Estimated by a model fitted to DFT

According to ML-estimated HSE06, Ti on Zr's site next to interstitial N in monoclinic ZrO2 has an energy lowering upon pairing, Ti_Zr(0) + N_i(+2) → Ti_Zr–N_i(+2) of 0.47 eV.
According to ML-predicted HSE06, Al on Hf's site next to Cu on Hf's site in monoclinic HfO2 (space group P21/c) has a pair binding energy at total charge -2 of 0.59 eV.